Estimates, from a fitted model

For each compound: ML-estimated high-frequency dielectric constant; ML-estimated band gap [electron volts]
FNi: 3.72 2.67
O3TbTm (Pnma): 3.94 5.62
Ca4Ge2N6Zn: 5.1 2.83
BiNbSe8Sn2: 13.0 0.81
FeCu0.94Zn0.06O2: 7.7 1.36
Ba2IN: 5.2 1.91
Ga0.92Al0.08F3: 2.07 8.28
H3LiO5S: 2.20 7.79
Sr2Ca2Fe12O22 (R-3m): 5.2 1.88
ErO3Sc: 4.15 5.87
O7Pr2Ti2: 5.0 3.42
BaSnCu2S3.8O0.2: 6.2 1.95
Bi2Ge2SeTe4: 32.5 0.39
O8P2S: 2.47 7.98
Hf2Li4N6Sr3: 5.8 2.45
BiO3Tb: 5.1 2.84